Estimates, from a fitted model

# ML-estimated band gap E_g [eV]; ML-estimated room-temperature thermal conductivity [W/(m K)]
EuBaHf0.6Zr0.4S4 is 1.48 1.0
RbH6C2Se2NO4 [P21/c] is 3.78 0.8
La0.5Nd0.5CdSbO is 1.19 1.6
AgAlP2Se6 is 2.15 1.5
NNd3O11S2 is 5.11 1.9
CaCsI3 is 5.16 0.57
SrH3C2ON3Cl2 [P21/c, no. 14] is 5.54 1.1
Cs3Dy0.68Sb1.32Br9 is 2.59 0.25